Hf₂Ir₅PtSi [I4mm] by ML-r2SCAN, quasi-harmonic to first order => average linear CTE at 300 K (r2SCAN) 6.8 10⁻⁶/K
InAl₂BiSb₂ [I4̄m2] by ML-r2SCAN+rVV10, quasi-harmonic to first order => average linear CTE at 300 K (r2SCAN) 5.0 10⁻⁶/K
YRh₁₂B₆ [P4₂/m] by ML-DFT-r2SCAN => αV/3 at 300 K 7.8 10⁻⁶/K
CsTlP₂S₆ [Imm2] by ML-r2SCAN+rVV10 => αV/3 at 300 K 25.1 10⁻⁶/K
Pt₃Ag [Pm3̄m] by ML-DFT-r2SCAN => αV/3 at 300 K 11.1 10⁻⁶/K
SnGeTe₂ [P4/mmm] by ML-r2SCAN+rVV10, quasi-harmonic to first order => average linear CTE at 300 K (r2SCAN) 20.2 10⁻⁶/K
SrSi₂Ca₁₆ [Cmmm] by ML-r2SCAN, quasi-harmonic to first order => average linear CTE at 300 K (r2SCAN) 18.1 10⁻⁶/K
Mg₂SnO₄ [I4̄2d] by ML-r2SCAN, quasi-harmonic to first order => average linear CTE at 300 K (r2SCAN) 2.0 10⁻⁶/K
SiNi2O4 [P-4] by ML-r2SCAN, quasi-harmonic to first order => average linear CTE at 300 K (r2SCAN) 4.2 10⁻⁶/K
TiMnV6Fe2Pt6 [Imm2] by ML-DFT-r2SCAN => αV/3 at 300 K 9.4 10⁻⁶/K
Cu₄Ge₂Sb₂As [C2/m] by ML-r2SCAN+rVV10 => αV/3 at 300 K 14.8 10⁻⁶/K
GaIn₂ [Fm3̄m] by ML-DFT-r2SCAN => αV/3 at 300 K 23.8 10⁻⁶/K
BaNi₂Ti₂O₇ [Pnma] by ML-r2SCAN, quasi-harmonic to first order => average linear CTE at 300 K (r2SCAN) 9.9 10⁻⁶/K
CaMgHf2O6 [R-3] by ML-r2SCAN, quasi-harmonic to first order => average linear CTE at 300 K (r2SCAN) 8.2 10⁻⁶/K
CeHfTh6O16 [Cc] by ML-r2SCAN, quasi-harmonic to first order => average linear CTE at 300 K (r2SCAN) 8.4 10⁻⁶/K
BaCaNi [C2/m] by ML-DFT-r2SCAN => αV/3 at 300 K 18.6 10⁻⁶/K